{"compound": "RuBi4Ti4", "space_group": "#69", "method": "ML-DFT (r2SCAN)", "interband imaginary permittivity ε″ at 2 eV": 25}
{"compound": "Ag3TeSe", "space_group": "#155", "method": "ML-DFT (r2SCAN)", "interband imaginary permittivity ε″ at 2 eV": 7}
{"compound": "MnCoNiAl", "space_group": "F-43m", "method": "ML-DFT (r2SCAN)", "interband imaginary permittivity ε″ at 2 eV": 21}
{"compound": "In12PtLa4", "space_group": "#229", "method": "ML-DFT (r2SCAN)", "interband imaginary permittivity ε″ at 2 eV": 24}
{"compound": "Pt9In3Be3TaHf10", "space_group": "#99", "method": "ML-DFT (r2SCAN)", "interband imaginary permittivity ε″ at 2 eV": 23}
{"compound": "MgCu2Ag2", "space_group": "P-3m1", "method": "ML-DFT (r2SCAN)", "interband imaginary permittivity ε″ at 2 eV": 2.3}
{"compound": "PdAuBi14", "space_group": "P4/mmm", "method": "ML-DFT (r2SCAN)", "interband imaginary permittivity ε″ at 2 eV": 26}
{"compound": "Nb3Al2Sb", "space_group": "P4132", "method": "ML-DFT (r2SCAN)", "interband imaginary permittivity ε″ at 2 eV": 21}